CoRh2O6 (space group P42/mnm); ML-r2SCAN+U; permittivity at 633 nm (ε1): 5
Sc2NbAl2CrSi (space group Cm); ML-r2SCAN; permittivity at 633 nm (ε1): 3
CoRh5Zn4 (space group P4/mmm); ML-r2SCAN; permittivity at 633 nm (ε1): -3
ZrTa7Nb16Sn7Ge (space group P4/mmm); ML-r2SCAN; permittivity at 633 nm (ε1): 1
ScNi28Pd7Rh14 (space group Cmmm); ML-r2SCAN; permittivity at 633 nm (ε1): -14
DyZn5 (space group P6/mmm); ML-r2SCAN; permittivity at 633 nm (ε1): 4
AgAuRu2Se5 (space group Pc); ML-r2SCAN+rVV10; permittivity at 633 nm (ε1): 12
Y8Sc6Ni6As6Ru5 (space group P63mc); ML-r2SCAN; permittivity at 633 nm (ε1): 4
ordered CoIn0.75Al0.25 (space group P4/mmm); ML-r2SCAN; permittivity at 633 nm (ε1): 1
MoRu3 (space group Pmm2); ML-r2SCAN; permittivity at 633 nm (ε1): 0
Ti3Ir2PdZnGa2 (space group Amm2); ML-r2SCAN; permittivity at 633 nm (ε1): 6
V2WCr (space group P4/mmm); ML-r2SCAN; permittivity at 633 nm (ε1): 7
YbCu3B2 (space group P6/mmm); ML-r2SCAN; permittivity at 633 nm (ε1): -6
Y5PdAg4 (space group P4/mmm); ML-r2SCAN; permittivity at 633 nm (ε1): -4
LaPt2Al2 (space group P4/nmm); ML-r2SCAN; permittivity at 633 nm (ε1): -7
Sc12Zn2SiPt3O3 (space group P1); ML-r2SCAN; permittivity at 633 nm (ε1): 1
SnRh2Ga9 (space group P6/mmm); ML-r2SCAN; permittivity at 633 nm (ε1): -7
TiAl2B2 (space group I4/mmm); ML-r2SCAN; permittivity at 633 nm (ε1): 5
Ni6AsTe2 (space group I4mm); ML-r2SCAN; permittivity at 633 nm (ε1): -6
ScGe2 (space group Fddd); ML-r2SCAN; permittivity at 633 nm (ε1): -4
ScInIr (space group Imma); ML-r2SCAN; permittivity at 633 nm (ε1): 1
Ta5SnPt2S2 (space group P4/mmm); ML-r2SCAN; permittivity at 633 nm (ε1): 2
SrCu3Si9Sn7 (space group Imm2); ML-r2SCAN; permittivity at 633 nm (ε1): 7
Hf13Cu6Si3MoP4 (space group C2); ML-r2SCAN; permittivity at 633 nm (ε1): 2